Estimated by a model fitted to DFT

Compound, Symmetry, Case, Functional, Remark, Result
hafnon (HfSiO4), -, Ti replacing a Si atom beside a N atom occupying an O site, surrogate HSE06, shallow levels aren't counted, thermodynamic charge transition level (+5/+3) from the valence band 0.97 eV
theta-Al2O3, C2/m, Lu_Al-H_i pair, ML-predicted HSE06, -, binding energy of the +1 complex 0.2 eV
4H-SiC, -, nearest-neighbour configuration of the Ti-on-Si substitution and the Cl_C substitutional defect, surrogate HSE06, -, neutral binding energy 1.44 eV
quartz-type GeO2, -, B-on-Ge substitution paired with a single Fe atom replacing Ge at nearest-neighbour distance, surrogate HSE06, shallow levels aren't counted, ε(+2/+1) − E_V 0.06 eV
zinc-blende GaAs, F-43m, nearest-neighbour pair of Si occupying one Ga site and O at an interstitial site, ML-predicted HSE06, -, binding energy (attraction positive) for Si_Ga(+1) + O_i(0) → Si_Ga–O_i(+1) 0.32 eV
zincite (ZnO), -, Sc on Zn's site next to Sn on Zn's site, ML-predicted HSE06, shallow levels aren't counted, E_C − ε(+2/+1) 0.5 eV
CaF2, Fm-3m, S_F-Sb_Ca complex, estimated HSE06, -, neutral complex dissociation energy 4.08 eV
wurtzite BeO, -, Te substituting for O in the first coordination shell of C on the O sublattice, surrogate HSE06, -, binding energy with the Fermi level at the conduction band's bottom -0.33 eV